Estimated by a model fitted to DFT

| Formula | Functional | Remark | Ideal work of separation [J m⁻²] |
|---|---|---|---|
| B2 TmTl(100)/cubic HfN(100) | surrogate r2SCAN+rVV10 | - | 2.24 |
| pyrochlore Bi2Ru2O7(111)/orthorhombic WTe2(001) | surrogate r2SCAN+rVV10 | - | 0.69 |
| Tl(0001) on ZnAl2O4(001) (spinel structure) | surrogate r2SCAN+rVV10 | this method failed a lab check: a work of adhesion's change between two substrates | 0.47 |
| LaScO3(010)/Al(111) interface | surrogate r2SCAN+rVV10 | this method failed a lab check: a work of adhesion's change between two substrates | 1.36 |
| cubic Pd3Sn(111)/hexagonal YCu5(0001) | surrogate r2SCAN+rVV10 | - | 3.48 |
| monoclinic TaAs2(10-1)/cubic MgAg(100) | surrogate r2SCAN+rVV10 | - | 1.72 |
| monoclinic Bi2In4S9(001)/rhombohedral SrCN2(01-12) | surrogate r2SCAN+rVV10 | - | 0.82 |
| P-62m Pd2Si(0001) on P-3m1 MgO2H2(0001) | surrogate r2SCAN+rVV10 | this method failed a lab check: work of separation | 0.59 |
| orthorhombic PbBr2(001)/orthorhombic BaZnOS(011) | surrogate r2SCAN+rVV10 | - | 0.48 |
| face-centered cubic Pt(111)/tetragonal AlGaAs2(112) [zincblende (110)] | surrogate r2SCAN+rVV10 | this method failed a lab check: work of separation | 2.66 |
| cubic RuAl(111)/hexagonal MoS2(0001) | surrogate r2SCAN+rVV10 | this method failed a lab check: work of separation | 1.67 |
| cubic Laves phase MgCu2(110)/tetragonal Sr4As2O(001) | surrogate r2SCAN+rVV10 | this method failed a lab check: work of separation | 1.46 |
| P63/mmc PtSn(10-11) on Fm-3m LaSe(100) | surrogate r2SCAN+rVV10 | - | 2.06 |
| Fm-3m Ag(110) on Fm-3m Rb2TeCl6(110) | surrogate r2SCAN+rVV10 | this method failed a lab check: work of separation | 0.36 |
| tetragonal TaO2(110)/tetragonal BaAl2Te4(100) | surrogate r2SCAN+rVV10 | this method failed a lab check: work of separation | 0.85 |
| cubic MgPd(110)/TiSi2(021) (Cmcm) | surrogate r2SCAN+rVV10 | - | 2.42 |
| orthorhombic VB(111)/trigonal AgScSe2(0001) | surrogate r2SCAN+rVV10 | this method failed a lab check: work of separation | 1.37 |
| I4/mcm Hf2Ge(112) on P3221 SiO2(10-10) | surrogate r2SCAN+rVV10 | this method failed a lab check: work of separation | 3.39 |
| Fm-3m K2Pt(111) on Pm-3m TlCl(110) | surrogate r2SCAN+rVV10 | - | 0.55 |
| R-3c Ni3C(01-12) on F-43m BeS(110) | surrogate r2SCAN+rVV10 | this method failed a lab check: work of separation | 1.59 |
| orthorhombic HfTe5(010)/rhombohedral Ge4As2Te7(0001) | surrogate r2SCAN+rVV10 | this method failed a lab check: work of separation | 0.24 |
| Cu3Au-type HfIr3(111)/orthorhombic RuSb2(101) | surrogate r2SCAN+rVV10 | this method failed a lab check: work of separation | 3.24 |
| C49 ZrSi2(001)/face-centered cubic Al(111) | surrogate r2SCAN+rVV10 | - | 2.11 |
| anti-ThCr2Si2-type Gd2BiO2(001)/tetragonal YSi2(101) | surrogate r2SCAN+rVV10 | - | 2.04 |